Estimates for ideal, clean interfaces

At the surrogate r²SCAN+rVV10 level, Ir2P(100) [Fm-3m] deposited on SrMg(100) [Pm-3m] shows an ideal work of separation of 3.7 J/m².
At the surrogate r²SCAN+rVV10 level, Al(111) on LiCl(001) (rock salt structure) (remark: this method failed a lab check: a work of adhesion's change between two substrates) shows an ideal work of separation of 0.2 J/m².
At the surrogate r²SCAN+rVV10 level, Ta(110) [Im-3m] deposited on SrNiF6(11-20) [R-3m] (remark: this method failed a lab check: work of separation) shows an ideal work of separation of 5.2 J/m².
At the surrogate r²SCAN+rVV10 level, CsBr(100) [Pm-3m] deposited on Zn2SnO4(001) [Imma] [spinel (100)] shows an ideal work of separation of 0.5 J/m².
According to surrogate r²SCAN+rVV10, Gd2BiO2(103) [I4/mmm] deposited on BaF2(111) [Fm-3m] (remark: this method failed a lab check: work of separation) has an ideal work of separation of 0.9 J/m².
According to surrogate r²SCAN+rVV10, Pnma Ni2Si(001) on Im-3m K(100) has an ideal work of separation of 1.4 J/m².
At the surrogate r²SCAN+rVV10 level, TmNiSb(110) [F-43m] deposited on MgO2H2(0001) [P-3m1] shows an ideal work of separation of 0.7 J/m².
According to surrogate r²SCAN+rVV10, Fm-3m LiH(100) on Cmcm SnSe(010) has an ideal work of separation of 0.3 J/m².
At the surrogate r²SCAN+rVV10 level, SiS2(100) [Ibam] deposited on MoS2(0001) [P6_3/mmc] shows an ideal work of separation of 0.2 J/m².
According to surrogate r²SCAN+rVV10, ThRh3(111) [Pm-3m] deposited on V3Ge(111) [Pm-3n] has an ideal work of separation of 4.3 J/m².
According to surrogate r²SCAN+rVV10, Ba2NF(0001) [R-3m] deposited on TlInSe2(100) [I4/mcm] has an ideal work of separation of 0.5 J/m².
According to surrogate r²SCAN+rVV10, Pm-3n Mo3Ge(100) on P42/mnm TaO2(100) has an ideal work of separation of 2.5 J/m².